Within ML-r2SCAN+rVV10, SnTe (100) [Fm3̄m] on top of AlNbO₄ (201̄) [C2/m] (remark: this method failed a lab check) is found to have a work of separation of 0.5 J/m².

a ZnSnP₂ (100) [I4̄2d]/Ge (110) [Fd3̄m] junction, lattice match 2 was studied in ML-r2SCAN+rVV10 with HSE06 band edges, where its valence offset (film less substrate) equals -0.8 eV.

Within ML-r2SCAN meta-GGA, a (103̄)-oriented monoclinic Zn₇WCo₁₆Si₈ surface (P2₁/c, monoclinic) is found to have a surface energy of 2.0 J/m2.

triclinic ZrTe₂S₆ (P1, triclinic) was studied in ML-HSE06 hybrid DFT, where its electronic permittivity equals 9.